calcium thorium nitride CaTh3N4 (space group #221) by ML-r2SCAN => E_f -1.70 eV atom⁻¹
La6Nd2Cu3Rh3 intermetallic (space group #162) by ML-r2SCAN => E_f -0.39 eV atom⁻¹